Machine-learning estimates, not calculations

1. zinc-blende ZnTe, P_i [+1]: estimated HSE06 migration barrier 0.56 eV
2. crystalline InGaZnO4, with Ga and Zn ordered in rows, I atom at an interstitial site, q = +1: surrogate HSE06 long-range migration barrier 0.89 eV
3. HfO2 (P21/c), Br migration by the interstitial mechanism, monoclinic, charge +3: ML-r2SCAN activation energy for migration 2.43 eV
4. La2O3 (P-3m1), diffusing P interstitials in charge state +1, hexagonal: ML-estimated HSE06 migration barrier 1.34 eV
5. WS2 (P63/mmc), 0 state of Se_i, bulk 2H: ML-predicted r2SCAN long-range migration barrier 0.93 eV
6. TaC (Fm-3m), Ag on Ta moving with a neighbouring V_Ta, rock-salt: estimated r2SCAN rate-limiting migration barrier 4.42 eV
7. Ge (Fd-3m), P atom at an interstitial site in the -1 charge state, diamond-cubic: ML-estimated HSE06 rate-limiting migration barrier 0.69 eV
8. BeO, Sb atom at an interstitial site, q = +1, wurtzite: ML-estimated r2SCAN migration barrier 1.58 eV
9. SiGe, ordered as zinc blende (the real alloy is random), Sn atom at an interstitial site with charge -1: estimated HSE06 migration barrier 1.11 eV
10. cubic BN, interstitial Cu, q = +2: ML-predicted r2SCAN migration barrier 0.96 eV
11. rock-salt ZrN, vacancy-assisted Pt on Zr sites (with V_Zr): ML-r2SCAN migration barrier 3.65 eV
12. cuprite Cu2O, mobile interstitial Pd with charge +1: ML-estimated HSE06 migration barrier 0.54 eV
13. BAs, interstitial Mn atoms, q = +2, zinc-blende: surrogate r2SCAN migration enthalpy 1.81 eV
14. 3C-SiC, interstitial F atom carrying total charge +1: estimated r2SCAN migration enthalpy 2.6 eV
15. C (Fd-3m), diffusing La interstitials in charge state +1, diamond-cubic: ML-predicted r2SCAN migration barrier 3.33 eV
16. ZnS (F-43m), Br migration by the interstitial mechanism, zinc-blende, charge -1: ML-predicted HSE06 migration barrier 0.63 eV
17. Ga2O3 (C2/m), Fe interstitial [+4], β-phase: estimated HSE06 energy barrier for diffusion (excluding formation) 1.23 eV
18. Sc2O3 (Ia-3), Mo migration by the interstitial mechanism, bixbyite, charge +3: estimated r2SCAN diffusion barrier 2.34 eV
19. SiO2, N_i [+1], α-quartz: ML-predicted r2SCAN migration barrier 1.51 eV
20. AlN (P63mc), Sc atom at an interstitial site [+1], wurtzite: ML-estimated HSE06 migration barrier 1.88 eV
21. tetragonal ZrO2, Ni interstitial, q = 0: ML-r2SCAN migration barrier 1.37 eV
22. CoSi2, Nb_Si–V_Si pair, fluorite-type: surrogate r2SCAN migration enthalpy 2.11 eV
23. ZnSe, Ge atom at an interstitial site [0], zinc-blende: estimated r2SCAN energy barrier for diffusion (excluding formation) 0.6 eV
24. LaAlO3 (R-3c), In(i)^+1, rhombohedral: estimated HSE06 migration barrier 1.04 eV